# Learned estimates of DFT results

ML-r2SCAN+rVV10 run on In(101) on YAlO3(010) (orthorhombic perovskite structure) (remark: this method failed a lab check) finished: work of separation = 1.44 J m-2
ML-r2SCAN with HSE06's shift run on non-crystalline Si0.87B0.09Al0.04O0.947N0.658 (remark: a learned potential made the glass; this method failed a lab check) finished: estimated optical band gap (Tauc) = 5.28 eV